Machine-learning estimates, not calculations

1. Ca3VN3(001) [Cmcm] covered by AlP(110) [F-43m]: surrogate r2SCAN+rVV10 work of separation 1.6 J m⁻²
2. Gd3NbO7(100) [Cmcm] covered by CaNb2O6(010) [Pbcn]: surrogate r2SCAN+rVV10 work of separation 1.8 J m⁻²
3. AlSb(110) [F-43m] covered by ScSb(100) [Fm-3m]: surrogate r2SCAN+rVV10 (remark: this method failed a lab check: work of separation) work of separation 0.8 J m⁻²
4. MoP(10-11) [P-6m2] covered by PdTe(10-10) [P63/mmc]: surrogate r2SCAN+rVV10 work of separation 2 J m⁻²